Estimates for ideal, clean interfaces

{"formula": "film of orthorhombic PdSi(111) on orthorhombic Pd₂B(010)", "xc": "ML-estimated r²SCAN+rVV10", "ideal work of separation [J/m^2]": 2.56}
{"formula": "film of orthorhombic Ta₃N₅(001) on tetragonal AgAlS₂(110)", "xc": "ML-estimated r²SCAN+rVV10", "ideal work of separation [J/m^2]": 1.86}
{"formula": "film of L12 CuAu₃(111) on orthorhombic ScAlO₃(110)", "xc": "ML-estimated r²SCAN+rVV10", "remark": "this method failed a lab check: work of separation", "ideal work of separation [J/m^2]": 0.89}
{"formula": "film of α-Al(110) on rhombohedral CaCN₂(11-20)", "xc": "ML-estimated r²SCAN+rVV10", "remark": "this method failed a lab check: work of separation", "ideal work of separation [J/m^2]": 0.68}
{"formula": "Na(110) on a baryte-type BaSO₄(100) substrate", "xc": "ML-estimated r²SCAN+rVV10", "remark": "this method failed a lab check: a work of adhesion's change between two substrates", "ideal work of separation [J/m^2]": 0.69}
{"formula": "film of tetragonal YSi₂(101) on orthorhombic MoO₃(100)", "xc": "ML-estimated r²SCAN+rVV10", "remark": "this method failed a lab check: work of separation", "ideal work of separation [J/m^2]": 2.66}
{"formula": "film of tetragonal TiSb₂(101) on hexagonal Pt₂Ge(10-10)", "xc": "ML-estimated r²SCAN+rVV10", "ideal work of separation [J/m^2]": 2.48}
{"formula": "P41212 SiO2(100) on F-43m VFeSb(110)", "xc": "ML-estimated r²SCAN+rVV10", "ideal work of separation [J/m^2]": 2.14}
{"formula": "film of L12 VRh₃(111) on TiO₂(101) (P4₂/mnm)", "xc": "ML-estimated r²SCAN+rVV10", "remark": "this method failed a lab check: work of separation", "ideal work of separation [J/m^2]": 2.23}
{"formula": "film of oP₁₀-CrB₄(001) on WC-type ZrTe(10-11)", "xc": "ML-estimated r²SCAN+rVV10", "ideal work of separation [J/m^2]": 3.02}
{"formula": "film of cubic MgPd(110) on tetragonal NbTe₄(100)", "xc": "ML-estimated r²SCAN+rVV10", "ideal work of separation [J/m^2]": 1.18}
{"formula": "film of MoSi2-type TaNi₂(001) on hexagonal WN(10-10)", "xc": "ML-estimated r²SCAN+rVV10", "ideal work of separation [J/m^2]": 3.12}
{"formula": "F-43m HfPdSn(110) on P63mc BeO(11-20)", "xc": "ML-estimated r²SCAN+rVV10", "ideal work of separation [J/m^2]": 0.92}
{"formula": "Pmn21 WTe2(001) on Pbam Y4C5(100)", "xc": "ML-estimated r²SCAN+rVV10", "ideal work of separation [J/m^2]": 1.05}
{"formula": "film of NaTl-type LiGa(111) on cubic AlSb(111)A", "xc": "ML-estimated r²SCAN+rVV10", "remark": "this method failed a lab check: work of separation", "ideal work of separation [J/m^2]": 1.32}
{"formula": "film of L12 CuAu₃(110) on body-centered tetragonal In(101)", "xc": "ML-estimated r²SCAN+rVV10", "ideal work of separation [J/m^2]": 2.18}
{"formula": "film of hexagonal NbAu₂(10-10) on TaN(10-11) (P-6m2)", "xc": "ML-estimated r²SCAN+rVV10", "ideal work of separation [J/m^2]": 4.65}
{"formula": "film of hexagonal Hf(0001) on cubic Yb(110)", "xc": "ML-estimated r²SCAN+rVV10", "ideal work of separation [J/m^2]": 2.05}
{"formula": "film of tetragonal InBi(001) on tetragonal BaO₂(001)", "xc": "ML-estimated r²SCAN+rVV10", "remark": "this method failed a lab check: work of separation", "ideal work of separation [J/m^2]": 0.42}
{"formula": "film of cubic InP(110) on orthorhombic BiInO₃(100)", "xc": "ML-estimated r²SCAN+rVV10", "ideal work of separation [J/m^2]": 1.22}
{"formula": "film of rock-salt ThP(100) on orthorhombic SrBi₂Ta₂O₉(100)", "xc": "ML-estimated r²SCAN+rVV10", "remark": "this method failed a lab check: work of separation", "ideal work of separation [J/m^2]": 2.33}
{"formula": "film of tetragonal NbTe₄(100) on cubic RuAl(100)", "xc": "ML-estimated r²SCAN+rVV10", "ideal work of separation [J/m^2]": 3.14}
{"formula": "film of cubic BeSe(110) on rhombohedral Ge₄As₂Te₇(0001)", "xc": "ML-estimated r²SCAN+rVV10", "ideal work of separation [J/m^2]": 0.25}
{"formula": "film of B₂₇-TiB(210) on orthorhombic PdGe(101)", "xc": "ML-estimated r²SCAN+rVV10", "ideal work of separation [J/m^2]": 3.05}